Output of a DFT surrogate for known or invented materials

When the OsSb₂(110) (Pnnm)/NaF(100) (Fm-3m) heterointerface, lattice match 2 is calculated with ML-r²SCAN+rVV10 with HSE06 band edges, the VBM of OsSb₂ relative to NaF is 3.68 eV.
We ran ML-r²SCAN+rVV10 with HSE06 band edges on the SrBiO₃(011) (P2₁/c)/HfO₂(011) (Pbca) heterointerface and found that its VBM of SrBiO₃ relative to HfO₂ is 1.63 eV.
When the SnS₂(0001) (P-3m1)/CdGeAs₂(110) (I-42d) heterointerface is calculated with ML-r²SCAN+rVV10 with HSE06 band edges, the VBM of SnS₂ relative to CdGeAs₂ is -1.89 eV.
When the ScTaO₄(010) (P2/c)/Li₂PdO₂(011) (Immm) heterointerface is calculated with ML-r²SCAN+rVV10 with HSE06 band edges, the VBM of ScTaO₄ relative to Li₂PdO₂ is -1.53 eV.
When the CuAlO₂(11-20) (P6₃/mmc)/BN(0001) (P6₃/mmc) heterointerface is calculated with ML-r²SCAN+rVV10 with HSE06 band edges, the VBM of CuAlO₂ relative to BN is 1.34 eV.
When I4/mmm Ba4As2O(001) on Fddd RuAl2(111) is calculated with ML-r²SCAN+rVV10 with HSE06 band edges, the VBM of Ba₄As₂O relative to RuAl₂ is -1.26 eV.
We ran ML-r²SCAN+rVV10 with HSE06 band edges on Cc Cu2GeS3(010) on P42/mnm MgSb2O6(100) and found that its VBM of Cu₂GeS₃ relative to MgSb₂O₆ is 2.83 eV.
When R-3c Ga2O3(0001) on Cm ScAl3N4(010) [wurtzite (11-20)] is calculated with ML-r²SCAN+rVV10 with HSE06 band edges, the VBM of Ga₂O₃ relative to ScAl₃N₄ is -1.56 eV.
We ran ML-r²SCAN+rVV10 with HSE06 band edges on the Ag₂ZnSnS₄(001) (I-42m)/HfO₂(100) (P4₂/nmc) heterointerface, lattice match 3 and found that its VBM of Ag₂ZnSnS₄ relative to HfO₂ is 2.16 eV.
We ran ML-r²SCAN+rVV10 with HSE06 band edges on the MoS₂(0001) (P6₃/mmc)/SrTiN₂(001) (P4/nmm) heterointerface and found that its VBM of MoS₂ relative to SrTiN₂ is -0.77 eV.
When the MgI₂(0001) (P-3m1)/In₂O₃(110) (Ia-3) heterointerface is calculated with ML-r²SCAN+rVV10 with HSE06 band edges, the VBM of MgI₂ relative to In₂O₃ is -0.16 eV.
When the PbTiO₃(100) (P4mm)/AlP(110) (F-43m) heterointerface is calculated with ML-r²SCAN+rVV10 with HSE06 band edges, the VBM of PbTiO₃ relative to AlP is -1.31 eV.
When P63mc ZnO(11-20) on P63/mmc WSe2(0001), fit 2 is calculated with ML-r²SCAN+rVV10 with HSE06 band edges, the VBM of ZnO relative to WSe₂ is -1.46 eV.
We ran ML-r²SCAN+rVV10 with HSE06 band edges on the LiH(100) (Fm-3m)/Cu₃VSe₄(100) (P-43m) heterointerface and found that its VBM of LiH relative to Cu₃VSe₄ is -0.17 eV.
We ran ML-r²SCAN+rVV10 with HSE06 band edges on the PdS(110) (P4₂/m)/CaTiO₃(001) (Pnma) heterointerface and found that its VBM of PdS relative to CaTiO₃ is 2.01 eV.
When Imma SiB3(100) on Pmc21 ScAlN2(110) [wurtzite (10-10)] is calculated with ML-r²SCAN+rVV10 with HSE06 band edges, the VBM of SiB₃ relative to ScAlN₂ is 1.58 eV.
We ran ML-r²SCAN+rVV10 with HSE06 band edges on the CuInS₂(110) (I-42d)/LaN(100) (Fm-3m) heterointerface and found that its VBM of CuInS₂ relative to LaN is -0.11 eV.
We ran ML-r²SCAN+rVV10 with HSE06 band edges on the Li₂S(111) (Fm-3m)/Bi₂O₂S(110) (Pnnm) heterointerface and found that its VBM of Li₂S relative to Bi₂O₂S is -0.23 eV.
We ran ML-r²SCAN+rVV10 with HSE06 band edges on the Pb₃O₄(100) (Pbam)/CuInSe₂(110) (I-42d) heterointerface and found that its VBM of Pb₃O₄ relative to CuInSe₂ is -1.08 eV.
We ran ML-r²SCAN+rVV10 with HSE06 band edges on the LaN(100) (Fm-3m)/Si(100) (Fd-3m) heterointerface, lattice match 2 and found that its VBM of LaN relative to Si is -0.53 eV.
When the PbTiO₃(210) (P4mm)/AlGaAs₂(100) (P-4m2) [zincblende (110)] heterointerface, lattice match 2 is calculated with ML-r²SCAN+rVV10 with HSE06 band edges, the VBM of PbTiO₃ relative to AlGaAs₂ is -1.93 eV.
We ran ML-r²SCAN+rVV10 with HSE06 band edges on the Cu₂CdSiS₄(010) (Pmn2₁)/SrSe(100) (Fm-3m) heterointerface and found that its VBM of Cu₂CdSiS₄ relative to SrSe is -0.24 eV.
We ran ML-r²SCAN+rVV10 with HSE06 band edges on the BaF₂(110) (Fm-3m)/SrO(100) (Fm-3m) heterointerface and found that its VBM of BaF₂ relative to SrO is -3.89 eV.
We ran ML-r²SCAN+rVV10 with HSE06 band edges on the MgSe(100) (Fm-3m)/Ta₂O₅(111) (C2/c) heterointerface and found that its VBM of MgSe relative to Ta₂O₅ is 2.69 eV.